Estimates, from a fitted model

Columns: ML-estimated E_g [eV]; ML-estimated formation energy [eV atom⁻¹]
Si4Ge4Os: 0.76 -0.09
Al3In9Sn3Sb16: 0.41 -0.14
Ca8B5O15F: 6.6 -3.3
NaTi2Sb0.3As0.7S7: 1.6 -1.0
C0.7N0.3: 3.3 0.33
Ba2As1.4Sb0.6Se5: 1.3 -1.1
YCd3C9N15: 4.2 0.05
PrScTe3: 0.49 -1.6
SiNF: 6.9 -2.2
NaB2.7C0.3P2S10: 3.3 -0.51
Pb0.53Ge0.47S: 1.3 -0.47
monoclinic Ag6Dy21Se34Cl [No. 12]: 1.9 -1.8
Mg2InAgSe4: 2.1 -0.9
trigonal YbBi2Mn2 [No. 164]: 0.18 -0.36
Sb3BrO4: 2.9 -1.4
orthorhombic FePS4 [No. 72]: 1.7 -0.43
Ni0.97Ag0.03Se: 0.23 -0.38
orthorhombic Ca2PF0.05Cl0.95O4 [No. 57]: 7.2 -3.2
Li4.21Cr0.79TeO6: 2.7 -2.1
RbB3P2S10: 3.5 -0.60
Ge0.99Si0.01PbS3: 2.4 -0.49
Ba2BiAsSe5: 1.2 -1.2
Cs0.94K0.06CdI3: 3.2 -1.2
LiCu0.06Fe0.94O2: 2.0 -1.9
LiZnPS3: 3.0 -0.8
La0.8Sm0.2RhO3: 1.4 -2.5
GeHgS4Sr: 3.0 -1.0
CrSbTeO6: 2.6 -1.6
Yb5FeSe2O7: 1.8 -3.0
Si0.102Sn0.918Ge0.94Se0.1S2.93: 2.3 -0.48
SrCu2Se2: 2.0 -1.0
Sr2.7Ca0.3BAs3: 1.3 -0.9